ML-r2SCAN+rVV10 with HSE06 band edges predicts that the Pnma Ca2SiO4(010)/F-43m CdSe(110) heterointerface has a VBM of Ca2SiO4 relative to CdSe of -1.65 eV.

ML-r2SCAN+rVV10 with HSE06 band edges predicts that the C2/m Lu2Si2O7(010)/C2/m As2Te3(201) heterointerface has a VBM of Lu2Si2O7 relative to As2Te3 of -1.82 eV.